Estimates for ideal, clean interfaces

| formula | functional | remark | work of separation W_sep [J m-2] |
|---|---|---|---|
| Sb2S3(100) (Pnma) deposited on GdScO3(100) (Pnma) | estimated r²SCAN+rVV10 | - | 0.68 |
| YNi2(111) (Fd-3m) deposited on AlPO4(0001) (P3121) | estimated r²SCAN+rVV10 | this method failed a lab check: work of separation | 2.97 |
| P-3m1 PtSe2(0001) on Fm-3m PbF2(111) | estimated r²SCAN+rVV10 | this method failed a lab check: work of separation | 0.31 |
| Pm-3n Mo3Si(110) on P6/mmm LaZn5(0001) | estimated r²SCAN+rVV10 | - | 3.66 |
| GaAs(110) (F-43m) deposited on SrN2O6(110) (Pa-3) | estimated r²SCAN+rVV10 | - | 0.3 |
| Al(111) (Fm-3m) deposited on LaRh(010) (Cmcm) | estimated r²SCAN+rVV10 | - | 2.01 |
| Pm-3m Po(100) on Pm-3m Ti3AlC(100) | estimated r²SCAN+rVV10 | - | 1.96 |
| ScPt(111) (Pm-3m) deposited on V2MoO8(010) (Cmm2) | estimated r²SCAN+rVV10 | this method failed a lab check: work of separation | 4.31 |
| Cs2PbCl6(111) (Fm-3m) deposited on GaSe(0001) (P-6m2) | estimated r²SCAN+rVV10 | - | 0.24 |
| Pnma CoB(110) on P4mm PbTiO3(100) | estimated r²SCAN+rVV10 | this method failed a lab check: work of separation | 1.9 |
| Fe4N(110) (Pm-3m) deposited on GdAlO3(001) (Pnma) | estimated r²SCAN+rVV10 | this method failed a lab check: work of separation | 2.66 |
| P63/mcm Ti5Si3(10-10) on Fm-3m ZrO2(110) | estimated r²SCAN+rVV10 | this method failed a lab check: work of separation | 2.93 |
| ScAlN2(010) (Pmc21) [wurtzite (10-10)] deposited on YOF(0001) (R-3m) | estimated r²SCAN+rVV10 | - | 1.04 |
| SrSi6N8(110) (Imm2) deposited on As2Te3(001) (C2/m) | estimated r²SCAN+rVV10 | - | 1.33 |
| Pt(110) (Fm-3m) deposited on InNbO4(010) (P2/c) | estimated r²SCAN+rVV10 | this method failed a lab check: work of separation | 1.48 |
| Se(10-10) (P3121) deposited on Mg4Nb2O9(0001) (P-3c1) | estimated r²SCAN+rVV10 | - | 0.52 |
| TaN(100) (Fm-3m) deposited on TlI(001) (Cmcm) | estimated r²SCAN+rVV10 | this method failed a lab check: work of separation | 0.78 |
| Ir(111) (Fm-3m) deposited on MgSiAs2(110) (I-42d) | estimated r²SCAN+rVV10 | this method failed a lab check: work of separation | 2.87 |
| P-3m1 TiTe2(0001) on P63mc MoN(11-20) | estimated r²SCAN+rVV10 | - | 1.24 |
| YSi2(001) (I41/amd) deposited on Bi2TeO5(100) (Aem2) | estimated r²SCAN+rVV10 | this method failed a lab check: work of separation | 0.75 |
| P63/mmc Zr(10-11) on P41212 Ti5Si4(100) | estimated r²SCAN+rVV10 | - | 4.16 |
| Ag2F(01-11) (P-3m1) deposited on AlAs(110) (F-43m) | estimated r²SCAN+rVV10 | this method failed a lab check: work of separation | 1.5 |
| Yb(100) (Fm-3m) deposited on Nb5N6(10-10) (P63/mcm) | estimated r²SCAN+rVV10 | - | 3.21 |
| Cmcm NbB(001) on I4/mmm TaNi2(112) | estimated r²SCAN+rVV10 | - | 5.2 |
| Hf2Ge(101) (I4/mcm) deposited on AgInO2(01-12) (R-3m) | estimated r²SCAN+rVV10 | this method failed a lab check: work of separation | 2.25 |
| WTe2(001) (Pmn21) deposited on YSi2(10-11) (P6/mmm) | estimated r²SCAN+rVV10 | - | 0.44 |
| Na(110) (Im-3m) deposited on Ir2Si(100) (Pnma) | estimated r²SCAN+rVV10 | - | 1.89 |
| P4/nmm Ta2Se(001) on Fd-3m Lu2Ti2O7(100) | estimated r²SCAN+rVV10 | this method failed a lab check: work of separation | 0.85 |
| P63/mmc Dy(10-11) on R3m MoS2(0001) | estimated r²SCAN+rVV10 | this method failed a lab check: work of separation | 1.71 |
| Zn(0001) (P63/mmc) deposited on ZrTe5(021) (Cmcm) | estimated r²SCAN+rVV10 | - | 0.46 |
| IrO2(101) (P42/mnm) deposited on Al4CO4(010) (Cmc21) | estimated r²SCAN+rVV10 | this method failed a lab check: work of separation | 1.81 |
| Pd2Si(10-10) (P-62m) deposited on Os(0001) (P63/mmc) | estimated r²SCAN+rVV10 | - | 4.05 |